Estimates for ideal, clean interfaces

At the ML-predicted r2SCAN+rVV10 level, Sr (111)/O-terminated PtCoO2 (0001) (remark: this method has passed no lab check, and failed one on pairs that react) shows a work of interfacial separation per unit area of 4.58 J m⁻². At the ML-predicted r2SCAN+rVV10 level, tetragonal MnGa (001) grown on cubic LiI (100) (remark: this method failed a lab check: work of separation) shows an interface separation energy of 0.6 J m⁻². According to ML-predicted r2SCAN+rVV10, P63/mmc Nb2GaC(10-10) on I41/amd TbPO4(100) (remark: this method failed a lab check: work of separation) has an interface separation energy of 0.82 J m⁻². At the ML-predicted r2SCAN+rVV10 level, hexagonal NbSe2 (0001) grown on orthorhombic Zn2SnO4 (101) [spinel (111)] (remark: this method failed a lab check: work of separation) shows an interface separation energy of 0.7 J m⁻². According to ML-predicted r2SCAN+rVV10, R-3m RbNdO2(0001) on P63mc ZnS(10-10) [4H polytype] has an interface separation energy of 0.46 J m⁻². According to ML-predicted r2SCAN+rVV10, I-42m Cu2ZnGeS4(110) on F-43m InP(110) has an interface separation energy of 0.82 J m⁻². At the ML-predicted r2SCAN+rVV10 level, L12 ScRh3 (110) grown on trigonal CaI2 (0001) (remark: this method failed a lab check: work of separation) shows an interface separation energy of 0.65 J m⁻². At the ML-predicted r2SCAN+rVV10 level, rhombohedral Ti5Al2C3 (0001) grown on antifluorite Rh2P (110) shows an interface separation energy of 4.53 J m⁻². At the ML-predicted r2SCAN+rVV10 level, trigonal HfSe2 (0001) grown on rhombohedral NaInS2 (10-11) shows an interface separation energy of 0.23 J m⁻². According to ML-predicted r2SCAN+rVV10, Pm-3m LaB6(111) on Immm Ti3B4(001) has an interface separation energy of 2.51 J m⁻². At the ML-predicted r2SCAN+rVV10 level, L12 NbRh3 (100) grown on cubic LaPb3 (100) shows an interface separation energy of 3.04 J m⁻². At the ML-predicted r2SCAN+rVV10 level, CsCl-type TiRe (100) grown on tetragonal Mo5Si3 (100) shows an interface separation energy of 5.76 J m⁻². At the ML-predicted r2SCAN+rVV10 level, orthorhombic SrSn (010) grown on orthorhombic Ni2Si (101) shows an interface separation energy of 1.64 J m⁻². At the ML-predicted r2SCAN+rVV10 level, NiAl(110) on Ta3N5(110) (pseudobrookite structure) (remark: this method failed its lab check) shows a work of interfacial separation per unit area of 1.34 J m⁻². At the ML-predicted r2SCAN+rVV10 level, Hf (0001)/LaGaO3 (100) (remark: this method failed a lab check: a work of adhesion's change between two substrates) shows a work of interfacial separation per unit area of 3.44 J m⁻². At the ML-predicted r2SCAN+rVV10 level, Cd (0001)/RuO2 (110) (remark: this method has passed no lab check, and failed one on pairs that react) shows a work of interfacial separation per unit area of 1.4 J m⁻². At the ML-predicted r2SCAN+rVV10 level, Fm-3m Al(100) on Pm-3m Ca3SnO(110) (remark: this method failed a lab check: work of separation) shows an interface separation energy of 1.1 J m⁻². At the ML-predicted r2SCAN+rVV10 level, B2 ThTe (110) grown on cubic CaS (100) (remark: this method failed a lab check: work of separation) shows an interface separation energy of 0.66 J m⁻². According to ML-predicted r2SCAN+rVV10, Fm-3m Mg2Si(111) on Pm-3m KTaO3(110) has an interface separation energy of 1.24 J m⁻². According to ML-predicted r2SCAN+rVV10, TiSi2 (001) [Fddd] grown on hexagonal TaB2 (0001) has an interface separation energy of 4.78 J m⁻². According to ML-predicted r2SCAN+rVV10, cubic NbC (100) grown on hexagonal BaAgP (10-10) (remark: this method failed a lab check: work of separation) has an interface separation energy of 0.88 J m⁻². According to ML-predicted r2SCAN+rVV10, Cmcm ZrSi2(021) on R-3m Bi3Se4(0001) has an interface separation energy of 1.25 J m⁻². According to ML-predicted r2SCAN+rVV10, wurtzite-derived Mg2PN3 (100) grown on cubic AlAs (100) has an interface separation energy of 1.32 J m⁻². At the ML-predicted r2SCAN+rVV10 level, B2 YbIn (111) grown on β-Mg2Si (111) (remark: this method failed a lab check: work of separation) shows an interface separation energy of 1.3 J m⁻². According to ML-predicted r2SCAN+rVV10, trigonal BaMg2P2 (0001) grown on cubic AlSb (111)B has an interface separation energy of 1.13 J m⁻². At the ML-predicted r2SCAN+rVV10 level, orthorhombic Bi2SiO5 (110) grown on orthorhombic GeF2 (100) shows an interface separation energy of 0.96 J m⁻². At the ML-predicted r2SCAN+rVV10 level, orthorhombic AlInN2 (100) [wurtzite (11-20)] grown on tetragonal SrO2 (001) shows an interface separation energy of 1.05 J m⁻². According to ML-predicted r2SCAN+rVV10, Pnma CaTiO3(100) on Fdd2 Au2O3(010) has an interface separation energy of 2.18 J m⁻². According to ML-predicted r2SCAN+rVV10, tetragonal Mn2Au (001) grown on tetragonal SrMoO4 (001) (remark: this method failed a lab check: work of separation) has an interface separation energy of 1.16 J m⁻². At the ML-predicted r2SCAN+rVV10 level, Pnma SrTa2O6(100) on Pnma YScO3(100) shows an interface separation energy of 2.86 J m⁻². At the ML-predicted r2SCAN+rVV10 level, Pnma TiB(210) on Fm-3m NaCl(100) (remark: this method failed a lab check: work of separation) shows an interface separation energy of 0.63 J m⁻². According to ML-predicted r2SCAN+rVV10, P63/mcm Hf5Si3(0001) on R-3m SrUO4(01-12) (remark: this method failed a lab check: work of separation) has an interface separation energy of 2.92 J m⁻².